Estimates from a network trained on simulations:

ML-r²SCAN+rVV10 run on BaYCuS3 (Pnma) finished: hole effective mass = 1.26 m_e
ML-DFT (r2SCAN) run on AgVAs2O6 (Pmc21) finished: formation energy per atom = -1.52 eV/atom